Machine-learning estimates, not calculations

Within estimated HSE06, Si at an O site paired with a Mn interstitial in baddeleyite (ZrO2) is found to have a binding energy (positive if they attract) (between neutral defects) of 1.9 eV.

The first-neighbour pair formed by a single Hf atom replacing Al and Y on the Al sublattice in alpha-Al2O3 (space group R-3c) was studied in ML-estimated HSE06, where its binding energy of the +2 complex equals -0.1 eV.

A Na_Hf substitution next to substitutional sulfur on the oxygen sublattice in monoclinic HfO2 (space group P21/c) was studied in ML-predicted HSE06, where its binding energy associated with Na_Hf(-1) + S_O(+2) → Na_Hf–S_O(+1) equals 4.21 eV.

A Co_i interstitial beside substitutional Sb on the Sn sublattice in rutile SnO2 was studied in surrogate HSE06 (remark: shallow levels aren't counted), where its (+3/+2) level measured from the valence band maximum equals 1.63 eV.

The 1NN complex of a single Zn interstitial with one Zn atom in an interstitial position in wurtzite ZnO was studied in surrogate HSE06, where its association energy for Zn_i(+2) + Zn_i(+2) → Zn_i–Zn_i(+4) equals -1.61 eV.

A Cl_S substitution next to a Cu atom at an interstitial site in tungstenite (WS2) (space group P63/mmc) was studied in surrogate HSE06, where its neutral complex dissociation energy equals 0.6 eV.

The interstitial N atom in the 0 charge state in Si (diamond-cubic) was studied in ML-estimated r2SCAN, where its energy barrier for diffusion (excluding formation) equals 1.01 eV.

C on N's site next to Mg on Si's site in beta-Si3N4 was studied in estimated HSE06, where its binding energy (positive if they attract) (C_N(0) + Mg_Si(-1) → C_N–Mg_Si(-1)) equals 0.97 eV.

A single Cr interstitial next to substitutional F on the O site in β-Ga2O3 was studied in ML-HSE06 (remark: shallow levels aren't counted), where its E(+3/+2) − E_VBM equals 2.37 eV.

Ga substituting O and migrating via a O vacancy [-1] in rutile GeO2 was studied in ML-predicted HSE06, where its energy barrier for diffusion (excluding formation) equals 3.31 eV.

A Fe atom at an interstitial site next to a H atom at an interstitial site in wurtzite BeO (space group P63mc) was studied in estimated HSE06, where its binding energy of the pair in charge state +2 equals -0.49 eV.

A complex of a vacant arsenic site and a Co_i interstitial in zinc-blende GaAs was studied in estimated HSE06 (remark: shallow levels aren't counted), where its 0/-1 charge-state transition energy above the VBM equals 1.25 eV.

Within surrogate HSE06, a nearest-neighbor pair of the oxygen vacancy and substitutional carbon on the oxygen sublattice in hexagonal La2O3 (space group P-3m1) is found to have a binding energy, neutral complex from neutral partners of 2.36 eV.

A complex of a single Mg atom replacing C and the Li interstitial at nearest-neighbour separation in 4H-SiC (space group P63mc) was studied in ML-HSE06, where its fixed-charge binding energy (q = +1) equals 1.14 eV.

A nearest-neighbor pair of a C atom at an interstitial site and a S atom occupying a N site in Si2N2O (space group Cmc21) was studied in ML-estimated HSE06 (remark: shallow levels aren't counted), where its 0/-1 charge-state transition energy above the VBM equals 3.22 eV.

Within ML-HSE06, the Cu_i-Li_i complex in cubic ZnS (remark: shallow levels aren't counted) is found to have a transition level above valence band (+2/0) of 2.32 eV.

Within estimated r2SCAN, Au_int in the +3 charge state in YF3 (orthorhombic) is found to have a rate-limiting migration barrier of 1.94 eV.

Within ML-estimated HSE06, the P_O-Sr_Si complex in HfSiO4 (space group I41/amd) is found to have a charge-conserving binding energy for P_O(+3) + Sr_Si(0) → P_O–Sr_Si(+3) of 5.78 eV.

One Ca atom in place of a host Ga atom directly beside one Sr atom in place of a host Ga atom in zinc-blende GaP (space group F-43m) was studied in ML-HSE06 (remark: shallow levels aren't counted), where its thermodynamic charge transition level (0/-1) from the valence band equals 0.38 eV.

Within ML-predicted HSE06, the first-neighbour pair formed by Ta substituting for Al and one P atom in place of a host N atom in wurtzite AlN is found to have a Fermi-level-dependent binding energy at the conduction band's bottom of 0.76 eV.

The first-neighbour pair formed by substitutional Ge on the Y site and the Ga_Y substitutional defect in cubic Y2O3 (space group Ia-3) was studied in ML-estimated HSE06 (remark: shallow levels aren't counted), where its ε(-2/-3) measured down from the conduction band edge equals 0.53 eV.

The 1NN complex of Lu at a site normally held by Hf with an extra O atom between lattice sites in Hf0.5Zr0.5O2 in hafnia's polar orthorhombic form, with Hf and Zr in alternate (001) planes was studied in ML-estimated HSE06 (remark: shallow levels aren't counted), where its position of the +1/-1 level above the VBM equals 1.16 eV.

Within ML-predicted HSE06, tin in place of one indium atom beside calcium on the indium site in crystalline InGaZnO4, with Ga and Zn ordered in rows (remark: shallow levels aren't counted) is found to have a position of the +1/0 level above the VBM of 0.14 eV.

A single Pt atom replacing C as a nearest neighbour of one Na atom in an interstitial position in C (space group Fd-3m) was studied in estimated HSE06 (remark: shallow levels aren't counted), where its E(+1/0) − E_VBM equals 1.93 eV.

Within estimated HSE06, substitutional Ca on the Mg sublattice paired with Nb substituting for Mg in rock-salt MgO is found to have a neutral binding energy of 0.14 eV.

Within surrogate HSE06, substitutional Sn on the Ga site paired with I occupying one N site at nearest-neighbour distance in wurtzite GaN (space group P63mc) is found to have a fixed-charge binding energy (q = +3) of -1.35 eV.

Vanadium migration by the interstitial mechanism in CdTe (space group F-43m) (zinc-blende, charge 0) was studied in ML-predicted DFT-r2SCAN, where its migration barrier equals 0.72 eV.

Within ML-estimated HSE06, a P_Si substitution beside substitutional oxygen on the silicon sublattice in quartz (SiO2) (space group P3221) (remark: shallow levels aren't counted) is found to have a transition level for 0/-1 relative to the VBM of 4.25 eV.

Vacancy-mediated Hf diffusion in ZnTe (space group F-43m) (zinc-blende, on Zn's site, paired with a vacancy of Zn, charge 0) was studied in ML-predicted r2SCAN, where its migration barrier equals 1.42 eV.

The Sc_Al-F_i complex in rhombohedral perovskite LaAlO3 was studied in estimated HSE06, where its energy released by the reaction Sc_Al(0) + F_i(0) → Sc_Al–F_i(0) equals 0.46 eV.

Within estimated HSE06, As on O's site next to Zn on Sc's site in bixbyite Sc2O3 is found to have a binding energy (positive if they attract) (between neutral defects) of 3.04 eV.

Within surrogate HSE06, As on Se's site next to Sn on W's site in bulk 2H-WSe2 is found to have a binding energy when E_F lies at mid-gap of -0.39 eV.